Estimates for ideal, clean interfaces

ML-r2SCAN+rVV10 gives a TcP3(100)/BaCu2S2(100) junction an ideal work of separation (W_sep) of 1.41 J m⁻². ML-r2SCAN+rVV10 predicts that a ZrMo2(111)/Mg(0001) junction has an ideal work of separation (W_sep) of 3.24 J m⁻². ML-r2SCAN+rVV10 gives a PtIn2(111)/Ti2InN(0001) junction an ideal work of separation (W_sep) of 2.98 J m⁻². ML-r2SCAN+rVV10 gives Fm-3m PtIn2(111) on Pm-3m TmTl(111) an ideal work of separation (W_sep) of 2.03 J m⁻².